These calculated values have been blurred a little, so none is exact.

The approximate HSE06 prediction for the energy barrier for three-dimensional migration of Al migration by the vacancy mechanism in CdTe (F-43m, zinc-blende, on Cd's site, paired with a vacancy of Cd, charge -1) is about 2.11 eV.
With exchange and correlation described by approximate r2SCAN, the migration barrier within the (1 0 0) plane for diffusion of the Si<sub>Ga</sub>-Va<sub>Ga</sub> complex in β-Ga<sub>2</sub>O<sub>3</sub> (q = -2) (remark: r2SCAN's barrier changed by +0.40 eV from the smaller supercell to the larger, so it may not be converged in the cell's size) is about 2.79 eV.
The energy barrier for three-dimensional migration obtained with approximate r2SCAN for diffusion of interstitial Ca in zinc-blende BAs (q = +2) is about 2.5 eV.
For the migration energy along [0 0 1] of diffusion of the S<sub>O</sub>-Va<sub>O</sub> complex in α-quartz GeO<sub>2</sub> (q = 0) (remark: The program warned of excitonic_instability at the lowest form or on the highest hop, so an electronic state may not be the lowest; At the highest saddle the closed shell isn't the lowest electronic state), approximate HSE06 yields 3.7 eV.
The energy barrier for three-dimensional migration that approximate r2SCAN assigns to diffusion of interstitial O in fluorite-type NiSi<sub>2</sub> is 0.43 eV.
With approximate HSE06, the migration barrier within the (0 0 1) plane for diffusion of interstitial C in hexagonal BN (q = 0, unpaired electrons: 2) is about 0.8 eV.
The approximate HSE06 result for the migration energy along [0 0 1] of Mn migration by the interstitial mechanism in HfO2 (Pca21, polar orthorhombic, charge +3, unpaired electrons: 4) (remark: r2SCAN's barrier changed by +0.44 eV from the smaller supercell to the larger, so it may not be converged in the cell's size) is about 2.6 eV.
This section concerns diffusion of interstitial Ru in diamond-cubic C (q = 0, unpaired electrons: 2) (remark: If the spin changes on the way, to 0 unpaired electrons, the barrier in r2SCAN could be as low as 4.01 eV; If the spin changes on the way, to 0 unpaired electrons, the barrier in HSE06 could be as low as 3.85 eV), whose energy barrier for three-dimensional migration in approximate r2SCAN is about 4.32 eV.
The approximate HSE06 result for the energy barrier for three-dimensional migration of diffusion of interstitial Ti in zinc-blende GaAs (q = +1, unpaired electrons: 3) is 1.64 eV.
The approximate HSE06 prediction for the energy barrier for three-dimensional migration of diffusion of the Hf<sub>In</sub>-Va<sub>In</sub> complex in bixbyite In<sub>2</sub>O<sub>3</sub> (q = -2) is 3.42 eV.
